formula & space group & functional & k-linear conduction-band spin-splitting coefficient [eV Å] \\
\hline
Ga$_{2}$S$_{4}$Se & I4/m, No. 87 & ML-r²SCAN + SOC & 0.0000 \\
AlP2 & C2/c & ML-r²SCAN + SOC & 0.0000 \\